At the ML-HSE06 hybrid DFT level, Cd2AuAlS4 in I-42m shows a predicted band gap of 1.84 eV. According to ML-HSE06 hybrid DFT, Be8GeSi2As2Se7 in Pmn21 has a predicted band gap of 1.66 eV. At the ML-evGW0 level, UW7Sb16O48 in Cm shows a predicted band gap of 2.70 eV. According to ML-HSE06 hybrid DFT, Rb₆Ti₂O₇ in P2/c has a predicted band gap of 4.80 eV. At the ML-HSE06 hybrid DFT level, N₆H₆AgClO₄ in Cmcm shows a predicted band gap of 4.57 eV. According to ML-HSE06 hybrid DFT, Cs₃InF₆ in Fm3̄m has a predicted band gap of 7.34 eV. At the ML-HSE06 hybrid DFT level, Cr₉Cu₂Hg₄Rh₃Se₈S₁₆ in P6₃mc shows a predicted band gap of 0.12 eV. At the ML-HSE06 hybrid DFT level, ZnSc₅Se₄ in I4/m shows a predicted band gap of 0.00 eV. At the ML-evGW0 level, LaTaON₂ (lanthanum tantalum oxynitride) in P2₁/c shows a predicted band gap of 2.13 eV. According to ML-HSE06 hybrid DFT, C₈H₂₀PdO₄P₂S₄ in P2₁/c has a predicted band gap of 3.24 eV. According to ML-HSE06 hybrid DFT, Cs₂InAtCl₅ in Fmm2 has a predicted band gap of 1.68 eV. At the ML-G0W0 with spin-orbit coupling level, BeAcAgTe₃ in Pnma shows a predicted band gap of 1.82 eV.